Estimates for ideal, clean interfaces

P63/mmc Ti2GaN(0001) on Pnma TlF3(101) | ML-predicted r2SCAN+rVV10 (remark: this method failed a lab check: work of separation) | work of separation 8.9 J/m²
Cmcm ScGe2(021) on Fm-3m Rh2P(110) | ML-predicted r2SCAN+rVV10 | work of separation 2.74 J/m²